{"formula": "aluminum titanium oxide Al₂TiO₅", "sg": "Cmcm", "xc": "ML-r²SCAN", "elastic constant C66 [GPa]": 87.2}
{"formula": "Y6Mg6SiAs2Rh3", "sg": "P-3m1", "xc": "ML-r²SCAN", "Drude plasma energy (maximum over directions) [eV]": 3.13}
{"formula": "yttrium holmium thulium selenide Y₃Ho₃Tm₂Se₁₂", "sg": "P2₁/m", "xc": "ML-r2SCAN shifted to the HSE06 gap", "long-wavelength index of refraction": 2.66}
{"formula": "Mg2CdZn2Se5", "sg": "I-4m2", "case": "at 300 K", "xc": "ML-r2SCAN+rVV10", "Cv-weighted anharmonic phonon linewidth as % of frequency": 1.08}
{"formula": "Ti-Ir-Zn compound Ti₃Ir₁₂Zn", "sg": "P6₃/mmc", "xc": "ML-r²SCAN", "predicted band gap including spin-orbit coupling [eV]": 0.00}
{"formula": "Al-Cu-Pt-Au compound Al₁₅Cu₂Pt₁₂Au", "sg": "P4/mmm", "xc": "ML-r²SCAN", "average sound velocity [km/s]": 2.28}
{"formula": "copper aluminum tin sulfide Cu₃Al₈SnS₁₆", "sg": "R3m", "xc": "ML-r²SCAN", "vibrational energy at 0 K [meV/atom]": 46.9}
{"formula": "rhodium zirconium silicide Rh₂ZrSi", "sg": "Cmcm", "xc": "ML-r²SCAN", "transverse sound velocity [km/s]": 2.91}
{"formula": "F₁₀SiY₆", "sg": "P-1", "xc": "ML-r²SCAN", "non-SOC r2SCAN band gap [eV]": 0.65}
{"formula": "H₅N₃O₂P₇", "sg": "P-1", "xc": "ML-r2SCAN+rVV10", "m*_DOS,h [m0]": 3.47}
{"formula": "KO₉S₂V", "sg": "P2₁2₁2₁", "xc": "ML-r2SCAN shifted to the HSE06 gap", "real part of the refractive index for E ∥ c at 589 nm": 1.86}
{"formula": "In₃MoPt₃Ta₃Zn₂", "sg": "Pmn2₁", "xc": "ML-r²SCAN", "cohesive energy Ec [eV/atom]": 5.13}
{"formula": "Cu2NiGeO5", "sg": "C2/m", "xc": "ML-r2SCAN+U", "maximum local moment m_max [μ_B]": 1.71}
{"formula": "ZrPtBe3", "sg": "P2/m", "xc": "ML-r²SCAN", "resistivity–mean free path product along the best axis [×10⁻¹⁶ Ω m²]": 12.7}
{"formula": "aluminum niobium oxide Al₁₀Nb₄O₃", "sg": "I4/mmm", "xc": "ML-r2SCAN+rVV10", "product of resistivity and electron mean free path along the least favourable axis [×10⁻¹⁶ Ω m²]": 91}
{"formula": "Zr3Mn4Se10", "sg": "P4122", "xc": "ML-r2SCAN+rVV10", "largest gap in the vibrational density of states (VDOS) [cm-1]": 3}